Estimated by a model fitted to DFT

- Be(0001) on TiO2(110) (brookite structure): ML-r2SCAN+rVV10 (remark: this method failed a lab check: a work of adhesion's change between two substrates) work of separation 0.89 J/m²
- tetragonal LaCuOSe(101) covered by cubic LuPd(111): ML-r2SCAN+rVV10 (remark: this method failed a lab check: work of separation) work of separation 1.82 J/m²